Machine-learning estimates, not calculations

3C-SiC, +2 state of Hf interstitial by ML-predicted r2SCAN → energy barrier for diffusion (excluding formation) 1.92 eV
SiGe, ordered as zinc blende (the real alloy is random), P_Si-Cu_i complex by ML-estimated HSE06 → binding energy of the pair in charge state +2 -0.28 eV
wurtzite BeO (P63mc), Ge on Be's site next to interstitial N by surrogate HSE06 → energy released by the reaction Ge_Be(+2) + N_i(-1) → Ge_Be–N_i(+1) 2.58 eV
hexagonal GaN, complex of vanadium in an interstitial position and Be in an interstitial position by ML-HSE (remark: shallow levels aren't counted) → charge-state transition level (4+/5+) referenced to the VBM 0.62 eV